Estimates, from a fitted model

Ce₃SnO is associated with an ML-estimated Young's modulus of 90 GPa.
FeB-type zirconium monogermanide (ML-estimated Young modulus: 200 GPa)